Estimated by a model fitted to DFT

P on O's site next to interstitial Fe in MgO (Fm-3m) was studied in estimated hybrid DFT (HSE06) (remark: shallow levels aren't counted), where its trap level Et − Ev (5+/4+) equals 0.37 eV.

Within ML-estimated hybrid DFT (HSE06), Cuᵢ-Cuᵢ in α-quartz O₂Si (remark: shallow levels aren't counted) is found to have a trap level Et − Ev (2+/0) of 4.11 eV.

Cu_Al-Sc_Al in rhombohedral AlLaO₃ (#167) was studied in ML-hybrid DFT (HSE06) (remark: shallow levels aren't counted), where its trap level Et − Ev (2+/+) equals 0.17 eV.

Within estimated hybrid DFT (HSE06), Al_Zr-Zn_Zr in baddeleyite (O₂Zr) (remark: shallow levels aren't counted) is found to have a trap level Et − Ev (-/3-) of 1.79 eV.

Gaᵢ-Mnᵢ in β-Ga₂O₃ (#12) was studied in ML-predicted hybrid DFT (HSE06) (remark: shallow levels aren't counted), where its trap level Et − Ev (5+/4+) equals 1.9 eV.

Within ML-estimated hybrid DFT (HSE06), Al on Si's site next to a vacancy of Si in diamond cubic Si (Fd-3m) (remark: shallow levels aren't counted) is found to have a trap level Et − Ev (-/2-) of 1.08 eV.

In_Zn-Znᵢ in OZn was studied in surrogate hybrid DFT (HSE06) (remark: shallow levels aren't counted), where its trap level Et − Ev (3+/+) equals 2.22 eV.

Within ML-estimated hybrid DFT (HSE06), As_N-Sc_Al in AlN (remark: shallow levels aren't counted) is found to have a trap level Et − Ev (3+/2+) of 0.55 eV.

Within ML-predicted hybrid DFT (HSE06), Fe_Ga-v_Zn in GaInO₄Zn (#10) (ordered arrangement of the alloy atoms) (remark: shallow levels aren't counted) is found to have a trap level Et − Ev (+/-) of 1.19 eV.

Na_W-P_W in 2H-Se₂W (#194) was studied in ML-estimated hybrid DFT (HSE06) (remark: shallow levels aren't counted), where its trap level Et − Ev (2-/3-) equals 1.11 eV.

Within ML-estimated hybrid DFT (HSE06), sulfur at a substitutional site neighboring vanadium at a substitutional site in cubic diamond (C) (remark: shallow levels aren't counted) is found to have a trap level Et − Ev (0/-) of 4.35 eV.

La_Hf-Sc_Hf in HfO₄Zr (#7) (ordered arrangement of the alloy atoms) was studied in estimated hybrid DFT (HSE06) (remark: shallow levels aren't counted), where its trap level Et − Ev (2+/+) equals 0.44 eV.

C on Hf's site next to W on Hf's site in monoclinic HfO2 (P21/c) was studied in surrogate hybrid DFT (HSE06) (remark: shallow levels aren't counted), where its trap level Et − Ev (+/0) equals 3.65 eV.

Within ML-estimated hybrid DFT (HSE06), Li_Ge-Mg_Ge in α-quartz GeO₂ (#152) (remark: shallow levels aren't counted) is found to have a trap level Et − Ev (0/-) of 1.91 eV.

V_Si-Cᵢ in zinc-blende GeSi (#216) (ordered arrangement of the alloy atoms) was studied in ML-hybrid DFT (HSE06) (remark: shallow levels aren't counted), where its trap level Et − Ev (0/-) equals 0.57 eV.

Within ML-predicted hybrid DFT (HSE06), C_O-Mnᵢ in rutile O₂Sn (#136) (remark: shallow levels aren't counted) is found to have a trap level Et − Ev (8+/5+) of 0.65 eV.

Within ML-hybrid DFT (HSE06), P_Si-Zr_Si in β-N₄Si₃ (remark: shallow levels aren't counted) is found to have a trap level Et − Ev (2-/3-) of 5 eV.

Ag_Si-B_C in 4H-CSi was studied in ML-estimated hybrid DFT (HSE06) (remark: shallow levels aren't counted), where its trap level Et − Ev (-/2-) equals 1.61 eV.

B_Ti-Nᵢ in rutile (O₂Ti) was studied in ML-hybrid DFT (HSE06) (remark: shallow levels aren't counted), where its trap level Et − Ev (2+/+) equals 1.16 eV.

Cl on N's site next to interstitial Be in Si2N2O (Cmc21) was studied in ML-predicted hybrid DFT (HSE06) (remark: shallow levels aren't counted), where its trap level Et − Ev (2+/0) equals 3.58 eV.

Within estimated hybrid DFT (HSE06), F_S-Se_S in tungstenite (S₂W) (#194) (remark: shallow levels aren't counted) is found to have a trap level Et − Ev (+/0) of 0.65 eV.

Si_Hf-W_Si in zircon-type HfO₄Si was studied in ML-hybrid DFT (HSE06) (remark: shallow levels aren't counted), where its trap level Et − Ev (3-/4-) equals 6.91 eV.

Within surrogate hybrid DFT (HSE06), N_O-Ta_Sc in bixbyite O₃Sc₂ (remark: shallow levels aren't counted) is found to have a trap level Et − Ev (3+/+) of 1.2 eV.

Within surrogate hybrid DFT (HSE06), Sn on Ge's site next to interstitial C in diamond-cubic Ge (Fd-3m) (remark: shallow levels aren't counted) is found to have a trap level Et − Ev (0/-) of 0.72 eV.